# Values estimated by a neural network (not calculations)

| crystal | space group | case | method | remark | result |
|---|---|---|---|---|---|
| amorphous Ge0.72Ti0.28O2 | - | - | ML-r²SCAN | a learned potential made the glass | ΔE_f -2.35 eV/atom |
| cubic MnNi6Cu | Fm-3m | - | ML-r²SCAN | - | E_f -0.06 eV/atom |
| OsC4O4Cl2 | C2/c | C vacancy, in the growth that favours it most | ML-r2SCAN with HSE06 band edges | further charges may be stable | formation energy with the Fermi level at midgap 1.85 eV |
| amorphous Te0.36Ge0.25Ti0.2Na0.19O1.72 | - | - | ML-r²SCAN | a learned potential made the glass | static dielectric constant ε_0 14.7 |